Machine-learning estimates for known or invented materials.

Within ML-HSE, C4H14Cl4CdB2 (space group P21/c) is found to have a predicted smallest direct gap including spin–orbit coupling (SOC) of 5.88 eV.